To the reader: each result here is what a machine-learned model estimates the named functional would give, not a calculation or measurement. Some random noise has been added.

Next is Hf<sub>5</sub>Si<sub>3</sub> (Mn5Si3 type) on Ge(001) with one N atom in place of a host Ge atom at the interface (remark: an idealized interface), where ML-predicted r2SCAN puts the segregation energy (dopant energy at the best interface site minus that inside the semiconductor) at -4.59 eV.
At the ML-predicted r2SCAN level, the dopant segregation energy for the Nb_i defect at the buried interface of PdGa<sub>5</sub>-covered Si(110) (remark: an idealized interface) is -1.45 eV.
Method: ML-predicted r2SCAN; property: interfacial segregation energy; structure: an extra H atom between lattice sites sitting between the Sr film and the Si(001) surface (remark: an idealized interface); value: -1.7 eV.
Next is a single Ru interstitial sitting between the Ni<sub>3</sub>Ge film and the SiGe(001) surface (remark: an idealized interface), where ML-predicted r2SCAN puts the interfacial segregation energy (energy at the preferred interface site, taking the semiconductor interior as zero) at -2.0 eV.
Q: What is the ML-predicted r2SCAN bulk-to-interface segregation energy for the Li_i defect at the interface of Si(111) with an overlayer of CoSi (remark: an idealized interface)? A: about -1.5 eV.
With the ML-predicted r2SCAN functional, the bulk-to-interface segregation energy for the YGa<sub>6</sub> (relaxed from COD 1523759)/Ge(001) heterointerface hosting a single Pd interstitial (remark: an idealized interface) works out to -1.4 eV.
If ML-predicted r2SCAN is used for Ge on the Si sublattice in the interfacial region of Cr<sub>3</sub>Ga/Si(111) (remark: an idealized interface), the resulting segregation energy is -0.01 eV.
System: substitutional Ge on the Si site located at the Si(110)/ErSb boundary (remark: an idealized interface); functional: ML-predicted r2SCAN; interfacial segregation energy (energy at the preferred interface site, taking the semiconductor interior as zero): -0.4 eV.
Here the segregation energy (best interface site versus semiconductor bulk, negative values favour pile-up) for an extra Fe atom between lattice sites located at the Si(001)/PtGe<sub>2</sub> boundary (remark: an idealized interface) is given by ML-predicted r2SCAN as -1.8 eV.
Using ML-predicted r2SCAN, we find that the bulk-to-interface transfer energy (dopant energy at the best interface site minus that in the semiconductor) for the Sc<sub>2</sub>Pt/Si(001) interface with N at an interstitial site (remark: an idealized interface) is -2.6 eV.
